Predictions of a model fitted to DFT for possibly hypothetical materials.

| Formula | Symmetry | System | Method | Remark | Result |
|---|---|---|---|---|---|
| amorphous SiO2/HfO2 with an oxide layer of 50% Tc and 50% Gd, at 3.6×10¹⁴ cations/cm² | - | - | ML-DFT (r2SCAN) | a learned potential made the glass; this method failed a lab check; the HfO2 is largely crystalline | threshold-voltage change (ΔVTH) -0.31 V |
| TiVS3 | P21/m | S and V on each other's sites, charge: 0 | ML-DFT (r2SCAN) | - | total energy change on exchanging the positions of two nearby atoms 5.4 eV |
| bilayer NaAlI4O12 | - | - | ML-r2SCAN+rVV10 | this method failed a lab check | ideal work of separation 0.73 J/m2 |
| monoclinic SrLaCrRuO₆ | P2 | - | ML-r2SCAN and PBEsol+U | - | optical permittivity ε_opt 9 |
| trigonal Mn₂Fe₃Al₄ | P3̄m1 | - | ML-r2SCAN, quasi-harmonic to first order | - | mean linear thermal expansion coefficient at room temperature from r2SCAN 12 ppm/°C |
| crystalline Hf₃NbC₄/a-SiO₂ | - | - | ML-DFT (r2SCAN) | a learned potential made the glass; this method failed a lab check | EWF 4.0 eV |
| a-Ni₀.₆Ti₀.₄O₁.₄/4H-SiC stack | - | - | ML-r2SCAN with hybrid band edges | a learned potential made the glass; this method failed a lab check | conduction band offset (insulator relative to the semiconductor) 0.0 eV |
| monoclinic BaLu₆Ge₇O₂₄ | P2₁/m | - | ML-r2SCAN0 | without LO-TO splitting | highest-frequency Γ mode without LO–TO splitting 946 cm^-1 |
| Ba4RhTaO8 | Cmmm | S on O's site | ML-hybrid DFT (HSE06) | further charges may be stable | E(0/−) - E_VBM 2.7 eV |
| tetragonal LaCo₄ | I4/mmm | cobalt vacancy migration, path: the easiest | ML-r2SCAN on a learned potential's paths | - | activation barrier for hopping 0.9 eV |
| orthorhombic SrGeAsSeS₃ | Imm2 | - | ML-r2SCAN+rVV10 | - | incompressibility 34 GPa |
| cubic elemental iron | P4₁32 | isolated Si solute atom | ML-DFT (r2SCAN) | - | heat of solution ΔH_sol from the pure element -1.0 eV |
| Ca on 3C-SiC (001) | - | - | ML-DFT (r2SCAN) | - | interface energy 1.1 J/m2 |
| monoclinic Ta₂VPd₈ | C2/m | - | ML-DFT (r2SCAN) | - | incompressibility 202 GPa |
| amorphous Zr47N35Hf18 | - | - | ML-DFT (r2SCAN) | a learned potential made the glass; the modulus is about 15% above a fully relaxed glass's | modulus of elasticity in tension 159 GPa |
| CeRuSn | C2/m | - | ML-r2SCAN+rVV10 | - | formation energy per atom -0.6 eV atom⁻¹ |
| Hf3Sc4Bi8Pb6O36 | P-1 | - | ML-hybrid DFT (HSE06) | - | estimated Eg 2.6 eV |
| orthorhombic P₄S₃Cl₂(210) slab | Pnma | - | ML-r2SCAN+rVV10 | - | γ_surf 0.1 J/m2 |
| Si0.5Ge0.5/Si0.75Ge0.125Sn0.125 on Ge(001) | - | - | ML-HSE06 with spin–orbit coupling | this method failed a lab check | ΔEc (second layer relative to the first layer) -0.1 eV |
| Y₀.₅Bi₀.₅ScO₃/PbTi₀.₅Ge₀.₅O₃ interface on a (001) SrTiO₃ substrate | - | - | an ML model of a dielectric-dependent hybrid with spin–orbit coupling | this method failed a lab check | ΔEc (second layer relative to the first layer) -1.1 eV |
| monoclinic CdZn₂S₃ | Cc | platinum-on-zinc substitution | ML-hybrid DFT (HSE06) | further charges may be stable | E(0/−) - E_VBM 2.0 eV |
| monoclinic Sr₄NiO₅ | C2/m | temperature: 300 K | ML-r2SCAN+U | - | lattice thermal conductivity κ_pure of isotopically pure material 4 W/(m K) |
| orthorhombic La₂InSe | Cmcm | - | ML-hybrid DFT (HSE06) | - | estimated Eg 0.0 eV |
| monoclinic LiCd₂InS₄ | Cm | temperature: 300 K | ML-DFT (r2SCAN) | - | lattice thermal conductivity κ_pure of isotopically pure material 5 W/(m K) |